Estimated by a model fitted to DFT

orthorhombic SrSn(001)/monoclinic Ga4GeO8(001) stack; ML-predicted r2SCAN+rVV10 (remark: this method failed a lab check: work of separation); interfacial work of separation: 1.3 J/m^2